{"formula": "AlN (000-1) covered by Y3Si5", "xc": "ML-r²SCAN with HSE06 band edges", "remark": "this method failed a lab check", "Schottky barrier to the conduction band [eV]": 2.04}
{"formula": "3C-SiC (100) covered by ZrCo2", "xc": "ML-r²SCAN with HSE06 band edges", "remark": "this method failed a lab check", "Schottky barrier to the conduction band [eV]": 0.48}